crystal & space group & case & theory & remark & result \\
\hline
Rh3Mg on amorphous ZrO2 & - & - & ML-r²SCAN & a learned potential made the glass; this method failed a lab check & effective work function 4.20 eV \\
ZrS$_{2}$ monolayer/TaS$_{2}$ interface & - & - & ML-r²SCAN+rVV10 with HSE06 band edges & this method failed a lab check & electron barrier 1.03 eV \\
zircon-type ZrSiO$_{4}$(100) on rhombohedral BaSiF$_{6}$(11$\bar{2}$0) & - & - & ML-r²SCAN+rVV10 with HSE06 band edges & - & valence offset (film less substrate) 1.95 eV \\
Ti7CrSb8 & Fm-3m & (100) surface & ML-RPBE & - & adsorption energy of CO by RPBE -1.18 eV \\
CrFe$_{3}$Cu$_{2}$O$_{8}$ & I$\bar{4}$m2 & (Fe_Cr + Cr_Fe) defect complex, charge: 0 & ML-r²SCAN & - & energy to exchange two nearby atoms 0.23 eV \\
Sb(0001) on Ti-ended Ti2AlN(0001) (211 MAX structure) & - & - & ML-r²SCAN+rVV10 & this method failed a lab check & work of separation 2.17 J/m² \\
cubic Cu$_{3}$NbS$_{4}$(110) on tetragonal MnF$_{2}$(100) & - & - & ML-r²SCAN+rVV10 with HSE06 band edges & - & valence offset (film less substrate) 1.33 eV \\
SnS$_{2}$ monolayer/Zn(10$\bar{1}$0) interface & - & - & ML-r²SCAN+rVV10 with HSE06 band edges & this method failed a lab check & electron barrier 0.18 eV \\